compound, space group, functional, remark, estimated absorption onset relative to the band gap [eV]
O5 P1 Sb1, "Pna2₁, #33", ML-r²SCAN shifted to the HSE06 gap, -, 0.635
Ra2CuPoO6, I4/mmm, ML-r²SCAN shifted to the HSE06 gap, -, 0.192
Ba5 Cl1 Co5 O13, "P6₃/m, #176", ML-r²SCAN+U shifted to the HSE06 gap, -, 0.104
bismuth niobium oxide BiNb₇O₁₉, "P-6c2, #188", ML-r²SCAN shifted to the HSE06 gap+SOC, -, 0.112
Ag1 Cu1 O8 Te2, "P2₁, #4", ML-r²SCAN shifted to the HSE06 gap, -, 0.093
Rb2K3LiCl6, C2/m, ML-r²SCAN+rVV10 shifted to the HSE06 gap, -, 0.038
TlTeH, P-3m1, ML-r²SCAN shifted to the HSE06 gap, -, 0.439
lithium indium molybdenum fluoride LiIn₂MoF₆, "Fm-3m, #225", ML-r²SCAN+U shifted to the HSE06 gap, -, 0.446
GaS2, P1, ML-r²SCAN+rVV10 shifted to the HSE06 gap, -, 0.201
As1 Ge1 Se3, "P-31m, #162", ML-r²SCAN+rVV10 shifted to the HSE06 gap, -, 0.471
Pb13H14ClBr, P21, ML-r²SCAN+rVV10 shifted to the HSE06 gap, -, 0.259
Rb2GeBr6, Fm-3m, ML-r²SCAN+rVV10 shifted to the HSE06 gap, -, 0.589
Cu2 Mg1 P2 S6, "P2₁/c, #14", ML-r²SCAN+rVV10 shifted to the HSE06 gap, -, 0.228
Cd3 I19 Pb6 S1 Tm1, "C2/m, #12", ML-r²SCAN+rVV10 shifted to the HSE06 gap, 4f levels left out, 0.273
mercury(I) fluoride, "I4/mmm, #139", ML-r²SCAN+rVV10 shifted to the HSE06 gap, -, 1.002
rubidium aluminum beryllium fluoride RbAlBe₂F₈, "C2/m, #12", ML-r²SCAN shifted to the HSE06 gap, -, 0.437
cesium strontium uranium oxide Cs₂Sr₂UO₆, "C2/m, #12", ML-r²SCAN shifted to the HSE06 gap+SOC, -, 0.539
As4 Cr2 O19 Sr3, "C2/c, #15", ML-r²SCAN shifted to the HSE06 gap, -, 0.055
strontium vanadium iron oxide SrV₄FeO₁₁, "I2₁3, #199", ML-r²SCAN shifted to the HSE06 gap, -, 0.054
ZrNi2FeO6, R3, ML-r²SCAN+U shifted to the HSE06 gap, -, 0.070
lead thulium aluminum oxide Pb₂TmAl₃O₈, "Pn-3m, #224", ML-r²SCAN shifted to the HSE06 gap+SOC, 4f levels left out, 0.249
Co2 F3 O1, "Imma, #74", ML-r²SCAN+U shifted to the HSE06 gap, -, 0.132
CsYW2Se8, C2/c, ML-r²SCAN shifted to the HSE06 gap, -, 0.090
barium silver telluride BaAgTe₂, "P2₁/c, #14", ML-r²SCAN shifted to the HSE06 gap, -, 0.178